Learned estimates of DFT results for real and hypothetical materials (not calculations):

We ran ML-HSE06 + spin-orbit coupling on Cd0.25Mg0.75Se0.75Te0.25/Hg0.25Mg0.75Se on InAs(001) (remark: this method failed a lab check) and found that its conduction-band edge of the second layer above that of the first layer is -0.52 eV.
When ML tin selenide contacted by nickel(111) is calculated with ML-r²SCAN+rVV10 with HSE06 band edges (remark: this method failed a lab check), the n-type Schottky barrier is 0.59 eV.
We ran ML-DFT-PBEsol on TiZrC(0001) (No. 194) and found that its surface energy is 1.85 J/m^2.
When monolayer PtS2 on Ir(100) is calculated with ML-r²SCAN+rVV10, the unrelaxed work of separation W_sep is 2.19 J/m^2.
When SrMo4Sn12 (No. 204) is calculated with ML-DFT-r2SCAN, the formation energy per atom is -0.01 eV per atom.
When TlGaAl2Cl8 (No. 164) is calculated with ML-r²SCAN and r²SCAN+rVV10, the low-frequency dielectric constant is 10.1.
We ran ML-RPBE on the (112) surface of Ba2InO4 (I4/mmm) and found that its adsorption energy of atomic oxygen at the GGA-RPBE level is 1.89 eV.
When Ho3AuSiS7(11-20) (No. 173) (from the bulk band edges) is calculated with ML-DFT-HSE06 (remark: 4f levels left out), the ionisation energy is 5.16 eV.